A fitted model's guesses for materials that may not exist:

| Compound | Space group | System | Method | Remark | Result |
|---|---|---|---|---|---|
| SrZnBi₂ | P2₁/m, No. 11 | - | ML-HSE06 | - | estimated band gap 0.0 eV |
| RbCl2F7 | P-1 | - | ML-r2SCAN | without LO-TO splitting | top optical phonon 668 cm-1 |
| Au2Pt3Si | R-3m | - | ML-r2SCAN | - | shear modulus 46 GPa |
| indium arsenate (InAsO₄) | P2/c, No. 13 | (013) face | ML-r2SCAN | - | surface energy 1.0 J/m2 |
| Li₆HoHg₃TeI₁₃ | P1, No. 1 | - | ML-r2SCAN+rVV10 | - | energy of formation -1.0 eV/atom |
| rhombohedral B₆As(10-11)/trigonal Te(10-10) stack | - | - | ML-r2SCAN+rVV10 with HSE06 band edges | - | valence offset (film less substrate) -1.8 eV |
| tetragonal CuAl₂(110)/orthorhombic WP₂(021), coincidence cell 3 | - | - | ML-r2SCAN+rVV10 | this method failed a lab check | work of separation 2.1 J/m² |
| trigonal HfS₂(0001)/cubic PbS(100), coincidence cell 2 | - | - | ML-r2SCAN+rVV10 | this method failed a lab check | work of separation 0.3 J/m² |